Estimates, from a fitted model

# ML-estimated lattice constant c [nm]
trigonal CuNiPt$_{2}$ (P$\bar{3}$m1) is 0.602
P63/mmc LaC3 is 0.723
P-421m CoEu2O7Si2 is 0.538
tetragonal SrCa$_{2}$N$_{2}$ (I4/mcm) is 0.900
P-62m NdGeAg is 0.4144
P6/mmm Nb0.72Mo0.28B2 is 0.3869
P61 In1.96P0.04Se3 is 1.588
rhombohedral Sb$_{2}$Te$_{2.3}$Se$_{0.7}$ (R$\bar{3}$m) is 3.224
tetragonal ZnCuF$_{4}$ (I4/mcm) is 0.702
P63/mmc Nb2NiGe is 0.651
rhombohedral Cs$_{4}$CdBr$_{6}$ (R$\bar{3}$c) is 1.611
tetragonal ErK$_{3}$As$_{2}$ (I4mm) is 1.363
I4/mcm Rb3FeCl5 is 1.196
tetragonal Sr$_{2}$NiCu$_{2}$Mo$_{2}$O$_{2}$ (I4/mmm) is 1.445
hexagonal PrEu$_{6}$Sn$_{6}$ (P6/mmm) is 0.830
tetragonal CaCdSi$_{4}$O$_{10}$ (P4/ncc) is 1.246
P4_3 NdH3SeCO7 is 0.938
tetragonal RbZn$_{4}$Sb$_{3}$ (P4/mmm) is 1.012
trigonal Cs$_{2}$I$_{6}$Ir (P$\bar{3}$m1) is 0.895